# Values estimated by a neural network for known or invented materials (not first-principles results)

ML-r2SCAN run on Mo4Pt3Zn (space group Imm2) finished: ρλ figure of merit along the worst transport axis = 25.7 ×10⁻¹⁶ Ω m²
ML-r2SCAN run on YCaGe2 (space group Pnma) finished: ρλ figure of merit along the worst transport axis = 62 ×10⁻¹⁶ Ω m²
ML-r2SCAN run on FeMn2RhN (space group P4/mmm) finished: ρλ figure of merit along the worst transport axis = 18.9 ×10⁻¹⁶ Ω m²
ML-r²SCAN+rVV10 run on Rb3Ag4Cl9 (space group R-3m) finished: ρλ figure of merit along the worst transport axis = 171 ×10⁻¹⁶ Ω m²
ML-r2SCAN run on Ca3Au4P2 (space group C2/m) finished: ρλ figure of merit along the worst transport axis = 303 ×10⁻¹⁶ Ω m²
ML-r2SCAN run on Sr5Mg2 (space group Ibam) finished: ρλ figure of merit along the worst transport axis = 42.7 ×10⁻¹⁶ Ω m²
ML-r2SCAN run on La2TiZn (space group P4mm) finished: ρλ figure of merit along the worst transport axis = 44.2 ×10⁻¹⁶ Ω m²
ML-r²SCAN+rVV10 run on SrZrSb2 (space group R3m) finished: ρλ figure of merit along the worst transport axis = 73 ×10⁻¹⁶ Ω m²